Estimates, from a fitted model

Columns: ML-estimated volume modulus [GPa]; ML-estimated Debye temperature [kelvins]; ML-estimated volume per atom V₀ [Å³]; ML-estimated highest zone-centre phonon frequency [cm⁻¹]
Ga4FeLu, 106 320 16.57 272
Re0.6P0.4Cu2, 178 280 12.55 372
Lu12Fe1.22Pb3.78, 63 190 26.3 180
NbH4Sc4O6Cl, 100 490 11.17 1662
aluminium monoiodide (AlI) (F-43m, #216), 18.1 170 33.5 283
FeCl3O9, 22.8 270 14.56 1169
KSeO3F (P21/m, #11), 19.7 230 16.54 920
Ru2YSiC, 178 380 14.84 762
Hf1.04Mn0.636Co0.424P0.9, 173 390 14.30 418
P63/mmc Na0.4Li1.6O2, 60 640 9.16 840
Sn3As4, 48.1 240 24.5 198
Ti2Fe, 144 430 14.82 306
F3KSr, 43.7 340 18.83 340
K3Ag8S6, 38.7 190 22.4 254
Ru2Ca (Fd-3m, #227), 147 280 17.84 286
TiBrGe (Pmmn, #59), 31.0 240 21.3 304